Estimated by a model fitted to DFT

| Crystal | Functional | Remark | Work of separation [J/m²] |
|---|---|---|---|
| cubic ScAl3(100) on a trigonal CaZn2As2(10-11) substrate | estimated r²SCAN+rVV10 | this method failed a lab check: work of separation | 1.23 |
| bcc Nb(110) on a rhombohedral SmSI(0001) substrate | estimated r²SCAN+rVV10 | this method failed a lab check: work of separation | 0.79 |